Surrogate-model predictions

Q: What does ML-estimated HSE06 give for substitutional K on the In site as a nearest neighbour of Se substituting for P in zinc-blende InP (F-43m)?
A: The binding energy (Fermi level at mid-gap) is 0.95 eV.

Q: What does ML-HSE06 give for Mg on B's site next to interstitial Cl in zinc-blende BAs?
A: The association energy for Mg_B(-1) + Cl_i(+1) → Mg_B–Cl_i(0) is 1.1 eV.

Task: estimate the ML-predicted HSE06 result for the C-on-Mg substitution adjacent to one P atom in place of a host Mg atom in MgO (Fm-3m).
Answer: reaction energy gain for C_Mg(0) + P_Mg(0) → C_Mg–P_Mg(0) 3.49 eV

Task: estimate the surrogate HSE06 result for a Te_Si substitution next to a Be atom at an interstitial site in 4H-SiC.
Answer: charge-conserving binding energy for Te_Si(+1) + Be_i(0) → Te_Si–Be_i(+1) 0.71 eV

Q: What does ML-estimated HSE06 give for Be on Al's site next to Ti on Al's site in α-Al2O3?
A: The energy released by the reaction Be_Al(-1) + Ti_Al(0) → Be_Al–Ti_Al(-1) is 0.21 eV.

Q: What does surrogate HSE06 give for the Na-on-Hf substitution in the first coordination shell of H at an interstitial site in HfZrO4 (Pc) (an ordered alloy)?
A: The charge-conserving binding energy for Na_Hf(-3) + H_i(+1) → Na_Hf–H_i(-2) is 1.05 eV.

Task: estimate the estimated HSE06 result for a vacancy on the Zn sublattice in the first coordination shell of one F atom in an interstitial position in ZnTe (F-43m).
Answer: stabilization energy of the pair in v_Zn(-1) + F_i(-1) → v_Zn–F_i(-2) 0.05 eV

Q: What does surrogate HSE06 give for the Na_i defect immediately neighbouring Re on the In sublattice in bixbyite In2O3?
A: The fixed-charge binding energy (q = +4) is -1.04 eV.

Q: What does ML-predicted HSE06 give for Sb occupying one Hf site and the Sr-on-Si substitution on neighbouring sites in hafnon, HfSiO4?
A: The binding energy (Fermi level at the valence band's top) is -0.36 eV.

Task: estimate the ML-predicted HSE06 result for a nearest-neighbor pair of a Nb atom occupying a Hf site and a La atom occupying a Hf site in HfO2 (Pca21).
Answer: binding energy (attraction positive) for La_Hf(-1) + Nb_Hf(0) → La_Hf–Nb_Hf(-1) 0.17 eV

Task: estimate the ML-HSE06 hybrid DFT result for Cd on In's site next to interstitial vanadium (V, which isn't a vacancy) in InGaZnO4 (P2/m) (an ordered alloy).
Answer: E$_b$ (isolated defects minus complex) for neutral pair from neutral constituents 3.07 eV

Q: What does ML-estimated HSE06 give for the Nb_Al-V_Al pair in wurtzite AlN?
A: The pair binding energy at total charge 0 is 2.93 eV.